Properties predicted by machine learning for known or invented materials

Compound; Space group; Theory; Refractive index n in the crystallographic c direction at λ = 589 nm
Ba₂Ca₄P₂O₁₁; Cmme; ML-r2SCAN shifted to the HSE06 gap; 1.8
Cs₃Li₂AlMo₄O₁₆; I4̄2d; ML-r2SCAN shifted to the HSE06 gap; 1.8
titanium(IV) carbonate; R3̄; ML-r2SCAN+U shifted to the HSE06 gap; 1.9
Sr2Ti4O9F2; C2/m; ML-r2SCAN shifted to the HSE06 gap; 2.1
Cs₂ZrSe₃; Cmcm; ML-r2SCAN+rVV10 shifted to the HSE06 gap; 2.7
AgZnGaBr₆; P312; ML-r2SCAN shifted to the HSE06 gap; 2.0
Bi2Se2Te; R-3m; ML-r2SCAN+rVV10 shifted to the HSE06 gap; 5.7
Rb2CuBrCl3; Aea2; ML-r2SCAN+U+rVV10 shifted to the HSE06 gap; 1.8
Bi3TaO7; C2221; ML-r2SCAN shifted to the HSE06 gap; 2.5
InGaTeSe; P3m1; ML-r2SCAN+rVV10 shifted to the HSE06 gap; 3.4
Pt4SeS3; P-4m2; ML-r2SCAN shifted to the HSE06 gap; 4.5
RbSCN; Pnma; ML-r2SCAN+rVV10 shifted to the HSE06 gap; 1.8
Rb3La2Se2S2O3; P1; ML-r2SCAN shifted to the HSE06 gap + spin-orbit coupling; 2.2
Ba₃RaCo₄C₈O₂₄; R3̄; ML-r2SCAN+U shifted to the HSE06 gap; 1.6
FrTlInF10; P21; ML-r2SCAN shifted to the HSE06 gap; 1.6
NaBi₂PaTe₆; R3; ML-r2SCAN+rVV10 shifted to the HSE06 gap; 4.5
Ca₂CdBiSb; Cmc2₁; ML-r2SCAN+rVV10 shifted to the HSE06 gap; 4.5
Ge16H20S2; C2221; ML-r2SCAN+rVV10 shifted to the HSE06 gap; 2.7
Zn₂Pt₃O₈; R3̄m; ML-r2SCAN shifted to the HSE06 gap; 2.4
BaNi2V2O8; R-3; ML-r2SCAN+U shifted to the HSE06 gap; 2.1
Cs₂NaAlAs₂; P2; ML-r2SCAN+rVV10 shifted to the HSE06 gap; 3.1
Mg₄Ta₂O₉; P6₃/m; ML-r2SCAN shifted to the HSE06 gap; 1.9
SrCa₂V₂O₈; P3̄m1; ML-r2SCAN shifted to the HSE06 gap; 2.0
Ruddlesden-Popper Ba₃Zr₂S₇; I4/mmm; ML-r2SCAN+rVV10 shifted to the HSE06 gap; 3.1
K₆AlGa₃F₁₈; P1; ML-r2SCAN shifted to the HSE06 gap; 1.4
Ca2SnSe3; Immm; ML-r2SCAN+rVV10 shifted to the HSE06 gap; 3.0
CaGaAl₃ON₄; R3m; ML-r2SCAN shifted to the HSE06 gap; 2.1
BaCu₂PbSe₄; Ama2; ML-r2SCAN+rVV10 shifted to the HSE06 gap; 3.5
Li2Ba4Ca3As6; Cmcm; ML-r2SCAN+rVV10 shifted to the HSE06 gap; 3.5
Mg2FeO3Br; P4/nmm; ML-r2SCAN+U+rVV10 shifted to the HSE06 gap; 1.9
Rb₂GaHF₄; P4/mmm; ML-r2SCAN shifted to the HSE06 gap; 1.5
Rb3NaBe2H8; P-3m1; ML-r2SCAN shifted to the HSE06 gap; 1.7